Rough figures, taken from calculations and perturbed at random

Crystal & Symmetry & Case & Theory & Remark & Result \\
\hline
Ta & - & Si on Ta moving with a neighbouring V_Ta, bcc & approximate r2SCAN & - & migration energy (in all three dimensions) 1.59 eV \\
SiGe & F-43m & In in interstitial configuration with charge +1, ordered zinc-blende & approximate HSE06 & In r2SCAN the search met a form with two or more host atoms on other elements' sites, 1.3 eV under the path's top & long-range migration barrier (in all three dimensions) 1.88 eV \\
4H-SiC & P63mc & 1NN complex of a vacant Si site with Mg occupying one Si site & approximate HSE06 & Mg_Si–v_Si(0) can rearrange into a lower defect; Mg_Si–v_Si(-1) can rearrange into a lower defect; the host may rearrange around Mg_Si–v_Si(-1); Mg_Si–v_Si can rearrange into a lower defect & 0/-1 thermodynamic level below the CBM 2.26 eV \\
CdTe & F-43m & 0 state of interstitial Ni atoms, zinc-blende & approximate HSE06 & The lowest form's or the saddle's largest moves, in the smaller cell and then in HSE06, add up to over 0.8 Å, so HSE06's value is less sure & migration barrier (in all three dimensions) 0.19 eV \\
In2O3 & Ia-3 & interstitial Be diffusion, bixbyite, charge +2 & approximate r2SCAN & - & migration barrier (in all three dimensions) 1.26 eV \\
orthorhombic Si2N2O & - & nearest-neighbor pair of phosphorus substituting for silicon and aluminum replacing a silicon atom & approximate HSE06 & - & 0/-2 thermodynamic level below the CBM 0.51 eV \\
zinc-blende AlAs & - & As vacancy paired with a H_i interstitial & approximate HSE06 & - & transition level above valence band (0/-1) 1.76 eV \\
2H-MoS2 & P63/mmc & F_S-F_S pair & approximate HSE06 & F_S–F_S(+2) has its parts in two layers & binding energy (positive if they attract) (F_S(+1) + F_S(+1) → F_S–F_S(+2)) 0.5 eV \\
SrTiO3 & I4/mcm & +1 state of H_i, tetragonal & approximate r2SCAN & - & migration enthalpy (in all three dimensions) 0.9 eV \\
zinc-blende GaAs & - & nearest-neighbour pair of C at a site normally held by As and a vacancy left by a missing As atom & approximate HSE06 & v_As can rearrange into a lower defect & binding energy (positive if they attract) (between neutral defects) 0.8 eV \\
diamond (C) & - & complex of P at a C site and a vacant C site & approximate HSE06 & - & energy of the 0/-1 transition below the conduction band bottom 3.97 eV \\
rutile SnO2 & - & Ga substituting for Sn paired with substitutional In on the Sn sublattice & approximate HSE06 & - & binding energy when E_F lies at the conduction band's bottom -0.3 eV \\
monoclinic ZrO2 & - & mobile interstitial Be [+2] & approximate HSE06 & - & energy barrier for diffusion (excluding formation) (along [0 0 1]) 0.34 eV \\
InP & - & Cr_i^+1, zinc-blende, unpaired electrons: 5 & approximate HSE06 & - & long-range migration barrier (in all three dimensions) 0.46 eV \\
θ-Al2O3 & - & N substituting for O & approximate HSE06 & - & depth of the +2/+1 level below the CBM 6.33 eV \\
c-BN & - & C occupying one N site immediately neighbouring the N monovacancy & approximate HSE06 & C_N–v_N can rearrange into a lower defect; v_N can rearrange into a lower defect & defect-pair binding energy for C_N(-1) + v_N(+1) → C_N–v_N(0) 0.91 eV \\